| Crystal | Symmetry | Method | ε_1 at 633 nm |
|---|---|---|---|
| rhombohedral Zr2Ga3Co3Sn2Pt15 | R3m | ML-r2SCAN | 2 |
| orthorhombic BaY2 | Immm | ML-r2SCAN | -4 |
| Fe4CuPd3Pt2 | I4/mmm | ML-r2SCAN | -6 |
| rhombohedral ScTaMn4 | R3m | ML-r2SCAN | 2 |
| hexagonal MgAl4Zn8Ag16Pd3 | P63mc | ML-r2SCAN | -12 |
| rhombohedral CaSc9Sn2 | R-3m | ML-r2SCAN | -1 |
| tetragonal La2Pd3IrGe4 | P-4m2 | ML-r2SCAN | -3 |
| monoclinic Ir6RuAu | C2 | ML-r2SCAN | -25 |
| triclinic Cu7Cd4Ge | P-1 | ML-r2SCAN | -16 |
| Zr9ZnMo18Pb2 | R3m | ML-r2SCAN | 1 |
| Y2Ge5Ga3 | Ibam | ML-r2SCAN | -5 |
| trigonal LaYCu2Ga2 | P-3m1 | ML-r2SCAN | -5 |